Estimates from a network trained on simulations for possibly hypothetical materials (not first-principles results).

When amorphous B0.59Sc0.21Si0.14Al0.06O1.57 is calculated with ML-r2SCAN+rVV10 (remark: a learned potential made the glass), the Young's modulus is 60 GPa. We ran ML-r2SCAN+rVV10 on cesium barium uranium selenide (Cs3Ba2USe6) (C2/m) and found that its mean electron effective mass is 7.5 m_e. When V_Co in cobalt niobate (P42/mnm) is calculated with an ML model of the study of a defect (r2SCAN, against HSE06's band edges) (remark: further charges may be stable), the defect's formation energy in mid-gap, under the growth that favours it is 1.06 eV. We ran ML-DFT-r2SCAN on Os3Ni intermetallic (I4/mmm) and found that its shear modulus is 184 GPa.